Q: What does ML-r2SCAN+rVV10 give for AgLi₂Sb in No. 216?
A: The ΔEf is -0.51 eV atom⁻¹.

Task: estimate the ML-r²SCAN result for the interface between RhSi and β-Ga₂O₃(2̄01).
Answer: specific interfacial energy 0.63 J/m^2

Task: estimate the ML-r2SCAN with hybrid band edges result for amorphous Hf0.9Si0.1O2 on SiGe (remark: a learned potential made the glass; this method failed a lab check).
Answer: electron injection barrier 2.14 eV

Task: estimate the ML-r2SCAN+U result for CoHf2O5 in Cmcm.
Answer: effective mass of electrons 8.2 mₑ

Task: estimate the ML-HSE result for the neutral O vacancy in niobium titanium phosphate in No. 161 (O-rich conditions).
Answer: energy of formation 4.31 eV

Q: What does ML-r²SCAN give for Y4NSe2S in Pmma?
A: The estimated electronic band gap is 0.00 eV.

Task: estimate the ML-r²SCAN result for NaS₅Ta in No. 14.
Answer: effective mass of electrons 2.17 mₑ

Task: estimate the ML-r²SCAN result for N₃Y₂ in No. 62.
Answer: estimated electronic band gap 0.00 eV

Task: estimate the ML-r2SCAN with HSE06 band edges result for Sn on the Cd site in CdSb₂Sn in No. 122 (under the most favorable growth conditions for the defect) (remark: further charges may be stable).
Answer: formation energy for EF in the middle of the band gap 0.53 eV

Q: What does ML-r²SCAN give for AsCF₇O in No. 14?
A: The modulus of rigidity (G) is 4.89 GPa.

Task: estimate the ML-r2SCAN+rVV10 result for non-crystalline Bi₂O₃-Al₂O₃-SiO₂ (33.9 mol% Al₂O₃ and 30.5 mol% SiO₂, balance Bi₂O₃) (remark: a learned potential made the glass).
Answer: density ρ 5.78 g/cc

Task: estimate the ML-HSE result for In-site Mn in h-yttrium indium oxide (remark: further charges may be stable).
Answer: trap level Et − Ev (0/-) 3.06 eV

Task: estimate the ML-r²SCAN result for the (11-20) surface of CuGe3 in P63/mmc.
Answer: electron work function 4.51 eV

Task: estimate the ML-r²SCAN result for the neutral Ru vacancy in Ge₉Ru₂ in No. 14 (Ru-rich conditions).
Answer: energy of formation 2.84 eV

Q: What does ML-r2SCAN+rVV10 give for non-crystalline Se₆₇As₂₇S₆ (remark: a learned potential made the glass)?
A: The density ρ is 4.23 g/cc.

Q: What does ML-r2SCAN+rVV10 with HSE06 band edges give for Zn-site Li in Se₂TeZn₃ in No. 9 (under the most favorable growth conditions for the defect) (remark: further charges may be stable)?
A: The formation energy for EF in the middle of the band gap is 0.06 eV.

Task: estimate the ML-r²SCAN result for Hf₄Li₅Nb₅O₂₅Si in No. 1.
Answer: low-frequency dielectric constant 27.1

Task: estimate the ML-HSE06 + spin-orbit coupling result for the InGaSb (12.5% In)/AlGaSb (87.5% Al) heterojunction on a (001) InP substrate (remark: this method failed a lab check).
Answer: band offset VBM(In₀.₁₂₅Ga₀.₈₇₅Sb) − VBM(Al₀.₈₇₅Ga₀.₁₂₅Sb) 0.46 eV

Task: estimate the ML-r²SCAN result for Fe₄NiTa in No. 186.
Answer: free-carrier plasma frequency 2.91 eV

Task: estimate the ML-r2SCAN with HSE06 band edges result for Zr3Ir on Si(111) (remark: this method failed a lab check).
Answer: electron injection barrier 0.28 eV

Task: estimate the ML-r2SCAN with HSE06 band edges result for F on O's site in HfTi3O8 in P-1 (in the growth that favours it most) (remark: further charges may be stable).
Answer: formation energy for EF in the middle of the band gap -1.14 eV

Task: estimate the ML-r2SCAN+rVV10 result for 2L-Ti₂GeTe₂ (SG 166) (remark: this method failed a lab check).
Answer: work of adhesion 0.386 J/m^2

Q: What does ML-r²SCAN give for the (111) Co₂GaIr surface in No. 225?
A: The electron work function is 4.73 eV.

Q: What does ML-r²SCAN give for Al2AsP in I-42d?
A: The ion-clamped dielectric constant is 7.83.

Q: What does ML-r2SCAN+rVV10 with HSE06 band edges give for Pnma CaTiO3(100) on Fd-3m La2Hf2O7(110)?
A: The band offset VBM(CaTiO₃) − VBM(La₂Hf₂O₇) is -0.41 eV.

Task: estimate the ML-r2SCAN+rVV10 result for CdGeO₆Te in No. 149 (calculated at 300 K).
Answer: κL (isotopically pure) 10.1 W/mK

Q: What does ML-r²SCAN give for NdGeTaO6 in P312 (remark: 4f levels left out)?
A: The estimated electronic band gap is 3.98 eV.

Q: What does ML-HSE give for As on Se's site in ZnSe in F-43m (remark: further charges may be stable)?
A: The trap level Et − Ev (0/-) is 0.70 eV.

Task: estimate the ML-r²SCAN result for Au₅Li₇O₂ in No. 71.
Answer: modulus of rigidity (G) 28.0 GPa

Q: What does ML-r2SCAN with HSE06 band edges give for Zn-site Tm in H₁₀Rb₄Zn₃ in No. 64 (remark: further charges may be stable; 4f levels left out)?
A: The trap level Et − Ev (+/0) is 3.26 eV.

Task: estimate the ML-r²SCAN result for the (100) O₈Sb₂Se surface in No. 14.
Answer: surface formation energy 0.84 J/m^2

Task: estimate the ML-HSE06 + spin-orbit coupling result for the InGaAs (37.5% In)/InAlAs (25% In) heterojunction on a (001) AlAs₀.₅Sb₀.₅ substrate (remark: this method failed a lab check).
Answer: band offset CBM(In₀.₂₅Al₀.₇₅As) − CBM(In₀.₃₇₅Ga₀.₆₂₅As) 0.81 eV